Estimates, from a fitted model

Columns: ML-estimated band-gap energy [eV]; ML-estimated bulk modulus [GPa]; ML-estimated tensile modulus [gigapascals]; ML-estimated heat conductivity [W/m·K]
Zn(AuF4)F, 3.44 30.3 47.6 1.80
V1.92Ho0.08O5, 2.14 67 91 2.97
Br6 Fe1 I1, 1.69 10.7 16.0 0.84
Cu2 Se4 Sn1 Sr1, 1.59 42.8 52 0.86
Al1 Rb1 Se2, 3.53 19.1 22.2 1.19
B1 Co1 O3, 2.34 198 312 22.8
Li4Mo0.95S0.05O5 (P-1), 3.38 81 128 2.39
Li8 Se6 Sn1, 2.47 31.7 46.1 1.81